Surrogate-model predictions

{"compound": "3C-SiC", "space_group": "F-43m", "system": "single Li interstitial and the Cl-on-C substitution on neighbouring sites", "method": "ML-predicted HSE06", "binding energy at E_F = the valence band's top [eV]": -1.34}
{"compound": "fluorite CaF2", "system": "C on Ca's site next to Re on Ca's site", "method": "surrogate HSE06", "defect-pair binding energy for C_Ca(-3) + Re_Ca(-1) → C_Ca–Re_Ca(-4) [eV]": 2.28}
{"compound": "β-Si3N4", "system": "complex of the As_Si substitutional defect and one K atom in an interstitial position at nearest-neighbour separation", "method": "estimated HSE06", "neutral complex dissociation energy [eV]": 3.8}
{"compound": "diamond cubic Si", "space_group": "Fd-3m", "system": "Au on the Si site next to a Be interstitial", "method": "ML-HSE06", "association energy for Au_Si(0) + Be_i(+1) → Au_Si–Be_i(+1) [eV]": 1.35}
{"compound": "Hf0.5Zr0.5O2 in hafnia's polar orthorhombic form, with Hf and Zr in alternate (001) planes", "system": "As on Hf's site next to Be on Hf's site", "method": "estimated HSE06", "reaction energy gain for As_Hf(-1) + Be_Hf(-2) → As_Hf–Be_Hf(-3) [eV]": 0.24}
{"compound": "monoclinic Ga2O3", "system": "B_Ga-Ni_i complex", "method": "ML-HSE06", "binding energy (Fermi level at the conduction band's bottom) [eV]": 0.71}
{"compound": "zinc-blende ZnSe", "system": "Si substituting for Zn and the N_Se substitutional defect on neighbouring sites", "method": "ML-estimated HSE06", "binding energy (positive if they attract) (Fermi level at mid-gap) [eV]": 1.34}
{"compound": "monoclinic HfO2", "space_group": "P21/c", "system": "interstitial C beside P in place of one Hf atom", "method": "ML-estimated HSE06", "binding energy (positive if they attract) (P_Hf(+1) + C_i(0) → P_Hf–C_i(+1)) [eV]": 2.29}